Surrogate-model predictions for known or invented materials (not first-principles results)

ML-DFT-r2SCAN predicts that Na4Ho3BrF16 [I41/a] (remark: 4f levels left out) has an estimated rate of change of the minimum vertical gap with the natural logarithm of volume of -0.25 eV.

ML-DFT-r2SCAN predicts that Ca2ZrS4 [Cmmm] has an estimated rate of change of the minimum vertical gap with the natural logarithm of volume of 2.05 eV.

ML-r2SCAN+rVV10 gives Zn12AlH18N3 [P-1] an estimated rate of change of the minimum vertical gap with the natural logarithm of volume of -1.32 eV.

ML-DFT-r2SCAN gives Sr4TiN4 [P-4m2] an estimated rate of change of the minimum vertical gap with the natural logarithm of volume of -1.94 eV.

ML-r2SCAN+rVV10 gives C9H15DyO12 [Cc] (remark: 4f levels left out) an estimated rate of change of the minimum vertical gap with the natural logarithm of volume of 1.84 eV.

ML-DFT-r2SCAN predicts that LiScF4 [Pbcn] has an estimated rate of change of the minimum vertical gap with the natural logarithm of volume of -2.29 eV.

ML-DFT-r2SCAN predicts that Rb16Sb4C7O32 [Fmmm] has an estimated rate of change of the minimum vertical gap with the natural logarithm of volume of -2.90 eV.

ML-r2SCAN+U predicts that Fr3Ce(PO4)2 [I-4m2] has an estimated rate of change of the minimum vertical gap with the natural logarithm of volume of -0.19 eV.

ML-r2SCAN+rVV10 predicts that TeS2 [P1] has an estimated rate of change of the minimum vertical gap with the natural logarithm of volume of 2.21 eV.

ML-DFT-r2SCAN predicts that Cu2YSc3O8 [Ibam] has an estimated rate of change of the minimum vertical gap with the natural logarithm of volume of 0.43 eV.

ML-r2SCAN+rVV10 gives Si3S7 [R-3m] an estimated rate of change of the minimum vertical gap with the natural logarithm of volume of 0.99 eV.

ML-r2SCAN+U predicts that CoWP2O8 [P21/m] has an estimated rate of change of the minimum vertical gap with the natural logarithm of volume of 0.28 eV.

ML-r2SCAN+U gives MnNiBaF6 [P-31c] an estimated rate of change of the minimum vertical gap with the natural logarithm of volume of 1.14 eV.

ML-DFT-r2SCAN gives Ca5Ga6O14 [Cmc21] an estimated rate of change of the minimum vertical gap with the natural logarithm of volume of -3.18 eV.

ML-DFT-r2SCAN gives SnBiF7 [P21/c] an estimated rate of change of the minimum vertical gap with the natural logarithm of volume of -0.45 eV.

ML-DFT-r2SCAN predicts that Sc4C3 [R-3m] has an estimated rate of change of the minimum vertical gap with the natural logarithm of volume of 2.78 eV.

ML-r2SCAN+rVV10 gives RbLi2BO3 [Pnma] an estimated rate of change of the minimum vertical gap with the natural logarithm of volume of -5.97 eV.

ML-r2SCAN+rVV10 gives AuLi3S5 [C2] an estimated rate of change of the minimum vertical gap with the natural logarithm of volume of 0.85 eV.

ML-DFT-r2SCAN predicts that Cd4HoO10Fe3 [Cm] (remark: 4f levels left out) has an estimated rate of change of the minimum vertical gap with the natural logarithm of volume of -1.17 eV.

ML-DFT-r2SCAN predicts that SnAg3F7 [Cm] has an estimated rate of change of the minimum vertical gap with the natural logarithm of volume of 1.34 eV.

ML-r2SCAN+rVV10 gives C6H4N2S3 [Cc] an estimated rate of change of the minimum vertical gap with the natural logarithm of volume of 1.03 eV.

ML-DFT-r2SCAN predicts that Nd2HfS5 [Pnma] (remark: 4f levels left out) has an estimated rate of change of the minimum vertical gap with the natural logarithm of volume of 1.34 eV.

ML-r2SCAN+rVV10 gives BiMnCs [P4/nmm] an estimated rate of change of the minimum vertical gap with the natural logarithm of volume of -1.92 eV.

ML-DFT-r2SCAN predicts that Nb6Ca4O19 [I23] has an estimated rate of change of the minimum vertical gap with the natural logarithm of volume of -0.02 eV.